According to an ML model of a learned potential, Ge0.28Sb0.3Te0.17Se0.25 glass has a density of 5.4 g cm⁻³. At the ML-r2SCAN with HSE06 band edges level, the MoAl5/F-terminated diamond (111) interface (remark: this method failed a lab check) shows an electron Schottky barrier of 0.6 eV.